A fitted model's guesses for real and hypothetical materials:

With ML-r2SCAN, we obtain for the CaSi/GaN(10-10) metal-semiconductor junction an interfacial energy of 0.74 J/m2.
With ML-r2SCAN, we obtain for the TiN/InAlP2(001) metal-semiconductor junction an interfacial energy of 1.54 J/m2.
With ML-r2SCAN, we obtain for the TiAl3/CdZnTe2(110) metal-semiconductor junction an interfacial energy of 1.09 J/m2.
Calculations on the ScAl3/AlSb(001) metal-semiconductor junction with ML-r2SCAN yield an interfacial energy of 0.89 J/m2.